Estimates for ideal, clean interfaces

Calculations on a film of Li(110) on LaInO3(001) with ML-r²SCAN+rVV10 (remark: this method failed a lab check: a work of adhesion's change between two substrates) yield a work of separation of 2.81 J m-2.
With ML-r²SCAN+rVV10, we obtain for W2C(101) (Pbcn) deposited on Pm(0001) (P63/mmc) a work of separation of 3.69 J m-2.
Calculations on TiB(001) (Pnma) deposited on LaSeF(10-10) (P63/mmc) with ML-r²SCAN+rVV10 (remark: this method failed a lab check: work of separation) yield a work of separation of 1.62 J m-2.
With ML-r²SCAN+rVV10, we obtain for YH2(111) (Fm-3m) deposited on Cu2HgSiS4(010) (Pmn21) (remark: this method failed a lab check: work of separation) a work of separation of 1.42 J m-2.
With ML-r²SCAN+rVV10, we obtain for Co2MnGe(100) (Fm-3m) deposited on VB(001) (Cmcm) a work of separation of 5.53 J m-2.
With ML-r²SCAN+rVV10, we obtain for LaMg3(100) (Fm-3m) deposited on W(111) (Pm-3n) a work of separation of 3.39 J m-2.
With ML-r²SCAN+rVV10, we obtain for I4/mmm MoSi2(110) on Fm-3m BaO(100) (remark: this method failed a lab check: work of separation) a work of separation of 1.08 J m-2.
With ML-r²SCAN+rVV10, we obtain for Pmn21 Cu2MgSiS4(010) on Immm Rb2PtS2(001) a work of separation of 0.38 J m-2.
With ML-r²SCAN+rVV10, we obtain for Pm-3m TbMg(100) on Pnnm NiSb2(010) a work of separation of 2.76 J m-2.
Calculations on Fm-3m KH(100) on R-3m LaCuO2(01-12) with ML-r²SCAN+rVV10 yield a work of separation of 0.6 J m-2.
Calculations on Pn-3m Cu2O(111) on P-3m1 ZrSe2(0001) with ML-r²SCAN+rVV10 yield a work of separation of 0.61 J m-2.
Calculations on CuGaSe2(110) (I-42d) deposited on AgCl(110) (Fm-3m) with ML-r²SCAN+rVV10 yield a work of separation of 0.83 J m-2.
Calculations on Cu(100) (Fm-3m) deposited on InSb(110) (F-43m) with ML-r²SCAN+rVV10 (remark: this method failed a lab check: work of separation) yield a work of separation of 1.54 J m-2.
With ML-r²SCAN+rVV10, we obtain for HfMo2(100) (Fd-3m) deposited on PtGe2(010) (Pnnm) a work of separation of 3.69 J m-2.
With ML-r²SCAN+rVV10, we obtain for Pb3O4(100) (Pbam) deposited on Ar(100) (Fm-3m) a work of separation of 0.14 J m-2.
Calculations on Ru(0001) (P63/mmc) deposited on MgGeP2(100) (I-42d) with ML-r²SCAN+rVV10 (remark: this method failed a lab check: work of separation) yield a work of separation of 2.99 J m-2.